Estimated by a model fitted to DFT

When hafnium oxide (110) (Fm-3m) on a boron nitride (110) (F-43m) substrate is calculated with surrogate r²SCAN+rVV10, the W_sep is 2.49 J/m².